ML-HSE06+SOC gives the AlₓGa₁₋ₓN (x = 0.875)/InₓAl₁₋ₓN (x = 0.125) heterojunction, (0001) orientation, at the in-plane lattice constant of GaN (remark: this method failed a lab check) a valence band offset of Al₀.₈₇₅Ga₀.₁₂₅N with respect to In₀.₁₂₅Al₀.₈₇₅N of 0.0 eV.
ML-BEEF-vdW, on RPBE's structures predicts that a tetragonal Sc₃Si(001) slab (P4₂/n, tetragonal) has a ΔE_CO* (BEEF-vdW) of -3.3 eV.
ML-r2SCAN+rVV10 predicts that triclinic AlSnAsO₄ (P1̄, triclinic) has an estimated band-gap energy of 1.8 eV.
ML-r2SCAN with HSE06's shift gives melt-quenched amorphous Ge₀.₅₆S₀.₄₄ (remark: a learned potential made the glass; this method failed a lab check) an estimated Tauc bandgap Eg of 0.7 eV.